Machine-learning estimates, not calculations

[surrogate HSE06] zinc-blende GaP, Na_Ga substitution paired with a Si atom occupying a Ga site (remark: shallow levels aren't counted): transition level above valence band (0/-1) = 0.33 eV
[estimated HSE06] cuprite dicopper oxide, pair made of a substitutional carbon impurity at the oxygen site and vanadium in an interstitial position (remark: shallow levels aren't counted): transition level above valence band (+1/0) = 0.95 eV
[surrogate HSE06] bixbyite Y2O3, Hf on Y's site next to Zn on Y's site (remark: shallow levels aren't counted): -2/-3 thermodynamic level below the CBM = 0.1 eV
[ML-predicted HSE06] C (space group Fd-3m), extra, interstitial Cr atom beside a Be_i interstitial: defect-pair binding energy for Be_i(+1) + Cr_i(+1) → Be_i–Cr_i(+2) = 0.46 eV
[estimated HSE06] silicon, nearest-neighbour configuration of a single Fe interstitial and the Zn-on-Si substitution: defect-pair binding energy for Zn_Si(-1) + Fe_i(+1) → Zn_Si–Fe_i(0) = 1.3 eV
[ML-estimated HSE06] tetragonal ZrO2, 0 state of interstitial Pd atoms: long-range migration barrier = 1.38 eV
[ML-estimated r2SCAN] AlN, Ge on interstitial sites [+2], wurtzite: activation energy for migration = 1.02 eV
[ML-estimated HSE06] hexagonal BN, Fe on the B sublattice adjacent to the In-on-B substitution: energy lowering upon pairing, Fe_B(-1) + In_B(-1) → Fe_B–In_B(-2) = 0.04 eV
[ML-predicted HSE06] hexagonal La2O3 (space group P-3m1), Be_i defect adjacent to the N_i defect (remark: shallow levels aren't counted): transition level above valence band (+1/-1) = 4.18 eV
[ML-estimated HSE06] polar orthorhombic HfO2, vacancy of Hf next to interstitial Cu: pair binding energy for a Fermi level at the host's own trapped hole's level = 1.8 eV
[ML-predicted HSE06] zircon-type HfSiO4, magnesium at a silicon site next to titanium in place of one hafnium atom (remark: shallow levels aren't counted): transition level above valence band (0/-1) = 1.5 eV
[surrogate r2SCAN] SnO (space group P4/nmm), Mg atom at an interstitial site, q = +2, tetragonal: migration barrier = 0.67 eV
[ML-estimated HSE06] bulk 2H-WSe2, vacancy left by a missing W atom next to Se on the W sublattice (remark: shallow levels aren't counted): -1/-2 ionization level above the VBM = 0.96 eV
[ML-predicted HSE06] α-Al2O3, Ca on Al's site next to Hf on Al's site (remark: shallow levels aren't counted): 0/-1 level, VBM-referenced = 7.19 eV
[surrogate HSE06] HfZrO4 (space group Pc), Re-on-Hf substitution adjacent to a vacancy left by a missing O atom, an ordered alloy: association energy for Re_Hf(-2) + v_O(0) → Re_Hf–v_O(-2) = 1.26 eV
[ML-estimated HSE06] cubic CeO2, substitutional W on the Ce site with substitutional Si on the Ce site as its nearest neighbour: pair binding energy (Si_Ce(+1) + W_Ce(+2) → Si_Ce–W_Ce(+3)) = 0.35 eV
[ML-predicted HSE06] zinc-blende AlAs (space group F-43m), Hf replacing an Al atom paired with a H atom at an interstitial site: association energy for Hf_Al(+1) + H_i(+1) → Hf_Al–H_i(+2) = -0.21 eV
[ML-estimated r2SCAN] WS2 (space group P63/mmc), Cr on interstitial sites in charge state +2, bulk 2H: migration barrier = 1.09 eV
[ML-estimated r2SCAN] SnO2, C atom at an interstitial site in the 0 charge state, rutile: long-range migration barrier = 1.69 eV
[surrogate HSE06] SiGe, ordered as zinc blende (the real alloy is random), substitutional O on the Ge sublattice beside B at a Ge site: binding energy for B_Ge(-1) + O_Ge(0) → B_Ge–O_Ge(-1) = 0.14 eV
[ML-HSE06] monoclinic Ga2O3, N at an interstitial site immediately neighbouring Ti substituting for Ga: pair binding energy (Ti_Ga(+1) + N_i(+2) → Ti_Ga–N_i(+3)) = -1 eV
[ML-r2SCAN] TaC, vacancy-assisted Au on Ta sites (with V_Ta), rock-salt: activation energy for migration = 4.55 eV
[ML-estimated HSE06] zincite (ZnO), nearest-neighbor pair of a Cu interstitial and F replacing an O atom: binding energy (positive if they attract) (F_O(+1) + Cu_i(+2) → F_O–Cu_i(+3)) = -1.08 eV
[estimated r2SCAN meta-GGA] InGaZnO4 (space group P2/m), vanadium migration by the interstitial mechanism, ordered crystalline, charge +2: migration barrier = 1.12 eV